Surrogate-model predictions

Pm-3m SrTl(110) on P-3m1 Ti2O(01-11) by surrogate r2SCAN+rVV10 => separation work 1.6 J m-2
orthorhombic Ir2Si (001) grown on cubic gallium arsenide (100) by surrogate r2SCAN+rVV10 (remark: this method failed a lab check: work of separation) => separation work 2.38 J m-2
hexagonal zirconium diboride (11-20) grown on monoclinic lanthanum disilicate (001) by surrogate r2SCAN+rVV10 (remark: this method failed a lab check: work of separation) => separation work 1.62 J m-2
cubic nickel (100) grown on cubic lutetium titanate (100) by surrogate r2SCAN+rVV10 (remark: this method failed a lab check: work of separation) => separation work 1.55 J m-2
orthorhombic cobalt monoboride (210) grown on orthorhombic barium magnesium fluoride (010) by surrogate r2SCAN+rVV10 (remark: this method failed a lab check: work of separation) => separation work 0.59 J m-2
I41md TaP(001) on P42/mnm MnF2(100) by surrogate r2SCAN+rVV10 (remark: this method failed a lab check: work of separation) => separation work 2.36 J m-2
cubic tin telluride (100) grown on trigonal CaMg2Bi2 (10-11) by surrogate r2SCAN+rVV10 => separation work 0.56 J m-2
tetragonal tin (110) grown on trigonal silver subfluoride (01-11) by surrogate r2SCAN+rVV10 => separation work 1.33 J m-2
hexagonal BaAg5 (10-10) grown on hexagonal LaGa2 (0001) by surrogate r2SCAN+rVV10 => separation work 1.91 J m-2
tetragonal zirconium dihydride (112) grown on tetragonal pentamolybdenum trisilicide (100) by surrogate r2SCAN+rVV10 => separation work 3.17 J m-2
cubic nickel (100) grown on hafnium oxide (110) (Pca21) by surrogate r2SCAN+rVV10 (remark: this method failed a lab check: work of separation) => separation work 2.17 J m-2
P6/mmm YSi2(10-10) on R-3 BiI3(01-12) by surrogate r2SCAN+rVV10 (remark: this method failed a lab check: work of separation) => separation work 0.46 J m-2
orthorhombic Pd3Te2 (010) grown on orthorhombic antimony trisulfide (101) by surrogate r2SCAN+rVV10 (remark: this method failed a lab check: work of separation) => separation work 0.81 J m-2
Cmcm LaRh(001) on I-42d AgAlS2(101) by surrogate r2SCAN+rVV10 (remark: this method failed a lab check: work of separation) => separation work 1.84 J m-2
Pm-3m PaIr3(111) on P-62m Pd2Si(11-21) by surrogate r2SCAN+rVV10 => separation work 3.66 J m-2
cubic ZrRu (110) grown on hexagonal yttrium diboride (11-20) by surrogate r2SCAN+rVV10 => separation work 3.11 J m-2
P213 RhSi(110) on Fm-3m Li2S(110) by surrogate r2SCAN+rVV10 (remark: this method failed a lab check: work of separation) => separation work 0.8 J m-2
hexagonal titanium silicon carbide (0001) grown on hexagonal YCo5 (11-21) by surrogate r2SCAN+rVV10 => separation work 4.56 J m-2
cubic calcium fluoride (110) grown on cubic gallium antimonide (110) by surrogate r2SCAN+rVV10 => separation work 0.26 J m-2
Pd(001) on TiSi(001) (FeB structure) by surrogate r2SCAN+rVV10 (remark: this method has passed no lab check, and failed one on pairs that react) => ideal work of separation (W_sep) 4.18 J m-2
cubic iron (111) grown on orthorhombic RuAl2 (001) by surrogate r2SCAN+rVV10 (remark: this method failed a lab check: work of separation) => separation work 3.1 J m-2
tetragonal Hf5Te4 (110) grown on tetragonal TaRu (111) by surrogate r2SCAN+rVV10 => separation work 2.52 J m-2
orthorhombic TiP2S6 (100) grown on tetragonal calcium hydride chloride (001) by surrogate r2SCAN+rVV10 => separation work 0.17 J m-2
cubic Ti3AlC (100) grown on cubic zinc telluride (110) by surrogate r2SCAN+rVV10 (remark: this method failed a lab check: work of separation) => separation work 1.51 J m-2
hexagonal molybdenum disulfide (0001) grown on cubic lead fluoride (111) by surrogate r2SCAN+rVV10 => separation work 0.29 J m-2
P63/mmc Pm(0001) on Fm-3m ThGe(100) by surrogate r2SCAN+rVV10 => separation work 2.3 J m-2
Pm-3m MgPd(110) on I4/mmm Ca4P2O(001) by surrogate r2SCAN+rVV10 (remark: this method failed a lab check: work of separation) => separation work 1.31 J m-2
hexagonal Hf5Al3N (10-11) grown on hexagonal Zr5Al3C (10-11) by surrogate r2SCAN+rVV10 => separation work 3.6 J m-2
cubic Pd13Te3 (111) grown on rhombohedral antimony (0001) by surrogate r2SCAN+rVV10 => separation work 1.93 J m-2
orthorhombic trinickel boride (010) grown on tetragonal copper aluminum diselenide (101) by surrogate r2SCAN+rVV10 (remark: this method failed a lab check: work of separation) => separation work 2.41 J m-2
trigonal thulium oxysulfide (01-11) grown on orthorhombic K2PtS2 (001) by surrogate r2SCAN+rVV10 => separation work 0.41 J m-2
orthorhombic Pd7Se4 (100) grown on tetragonal HfSiS (001) by surrogate r2SCAN+rVV10 => separation work 1.07 J m-2